| Compound | Space group | Functional | Result |
|---|---|---|---|
| Pd4Sn5Bi | P4/mmm | ML-DFT-r2SCAN | cohesive energy with spin-orbit coupling 3.60 eV/atom |
| Pd5GeAs | P4/mmm | ML-DFT-r2SCAN | density 10.5 g/cm³ |